ML estimates for materials that may not exist.

We ran ML-HSE06+SOC on In0.4375Al0.375Ga0.1875P/In0.25Al0.25Ga0.5As0.3125P0.6875 on Al0.875Ga0.125As(001) (remark: this method failed a lab check) and found that its hole barrier from the first layer into the second is -0.27 eV.